formula	symmetry	case	theory	remark	result
Ho6CuNi15Sn4Ir5(100) surface	No. 123	-	ML-DFT (r2SCAN)	-	work function Φ 3.94 eV
Ca2NiTeO6	P41	(110) surface	ML-DFT (r2SCAN)	-	ionization potential (IP) 4.85 eV
Y2PS	No. 6	-	ML-DFT (r2SCAN)	-	plasma frequency 4.39 eV
Ti3CSb	Imma	-	ML-DFT (r2SCAN)	-	shear modulus 66 GPa
Na(110) on TaSi2(10−11) (C40 structure)	-	-	ML-r2SCAN+rVV10	this method failed a lab check	interfacial cleavage energy 1.31 J/m²
Hf28BiS8	No. 13	-	ML-hybrid DFT (HSE06)	-	estimated electronic band gap 0.00 eV
Mn4PdPtS8	Cm	(010) surface	ML-DFT (r2SCAN)	-	work function Φ 5.51 eV
Sr3AgBiO6	No. 42	-	ML-DFT (r2SCAN)	-	clamped-ion dielectric permittivity ε(∞) 4.35